Surrogate-model predictions for materials that may not exist (not first-principles results).

compound	symmetry	theory	remark	ω$_{max}$(Γ) [cm-1]
CdSbTaO$_6$	P4$_2$nm	ML-DFT (r2SCAN)	without LO-TO splitting	835
Ga$_2$In$_2$Mg$_5$SrSe$_{12}$	I$\bar{4}$m2	ML-DFT (r2SCAN)	without LO-TO splitting	325
CdPb$_2$O$_2$Br$_2$	C2/m	ML-r²SCAN+rVV10	without LO-TO splitting	490
Mo$_2$TiNa$_2$O$_{10}$	P$\bar{3}$m1	ML-r²SCAN+rVV10	without LO-TO splitting	1011
Hg$_2$VSr$_{18}$SeO$_{48}$	P2$_1$/c	ML-r²SCAN+U	without LO-TO splitting	1016
TiHfCu$_4$Gd$_4$La$_4$O$_{20}$	P$\bar{1}$	ML-r²SCAN+U	without LO-TO splitting	715
HgMgCa$_2$S$_4$	P6$_3$/m	ML-r²SCAN+rVV10	without LO-TO splitting	375
BiAc$_6$KTe$_5$S$_6$	R$\bar{3}$m	ML-r²SCAN+rVV10	without LO-TO splitting	256
AcNa$_5$Se$_4$	P2$_1$/m	ML-DFT (r2SCAN)	without LO-TO splitting	209
Mg$_3$Ca$_9$Sr$_8$S$_{20}$	Pbcn	ML-DFT (r2SCAN)	without LO-TO splitting	364
PbAs$_2$Se$_4$	C2	ML-r²SCAN+rVV10	without LO-TO splitting	261
V$_6$Al$_8$Ba$_3$O$_{23}$	P4/mbm	ML-r²SCANh	without LO-TO splitting	915
Ga$_2$InAs$_3$	Cc	ML-r²SCAN+rVV10	without LO-TO splitting	263
Ta$_2$TiO$_7$	P2$_1$/c	ML-r²SCAN+U	without LO-TO splitting	951
Cu2V2O7	Fdd2	ML-DFT (r2SCAN)	without LO-TO splitting	974
Ti$_2$Se	P4/nmm	ML-r²SCAN+rVV10	without LO-TO splitting	324
Al$_2$Te$_3$ (aluminium telluride)	P$\bar{1}$	ML-DFT (r2SCAN)	without LO-TO splitting	377
Mg$_2$Li$_2$NaSbO$_6$	C2/m	ML-DFT (r2SCAN)	without LO-TO splitting	664
ordered Mg$_{0.6}$Cd$_{0.4}$S	I$\bar{4}$m2	ML-r²SCAN+rVV10	without LO-TO splitting	376
La$_4$Ba$_3$Rb$_6$S$_{12}$	P6$_3$mc	ML-r²SCAN+rVV10	without LO-TO splitting	278
BaB$_4$S$_7$	Pmn2$_1$	ML-DFT (r2SCAN)	without LO-TO splitting	771
MgTaC$_2$O$_6$	R$\bar{3}$	ML-r²SCAN+U	without LO-TO splitting	1437
Pd21Fe8	I41/a	ML-DFT (r2SCAN)	without LO-TO splitting	238
Zn2MoTc2N6	Cm	ML-DFT (r2SCAN)	without LO-TO splitting	805
BaCaGeO4	P1	ML-DFT (r2SCAN)	without LO-TO splitting	791
Fe$_5$Rb$_2$Cs$_3$O$_{10}$	Pma2	ML-HSEsol	without LO-TO splitting	811
ZrSr$_3$Se$_5$	P2$_1$/c	ML-r²SCAN+rVV10	without LO-TO splitting	245
Lu3Hf5N8	R-3m	ML-DFT (r2SCAN)	without LO-TO splitting	584
Na$_3$B$_3$O$_8$H$_4$	Cc	ML-DFT (r2SCAN)	without LO-TO splitting	3509
Lu$_2$Sn$_2$O$_7$ (lutetium stannate)	C2/m	ML-hybrid DFT (HSE06)	without LO-TO splitting	857
PdY$_2$BaO$_5$	P4/mbm	ML-DFT (r2SCAN)	without LO-TO splitting	708
CeTi$_{12}$GeRh$_8$Au$_6$	P4/mmm	ML-DFT (r2SCAN)	without LO-TO splitting	288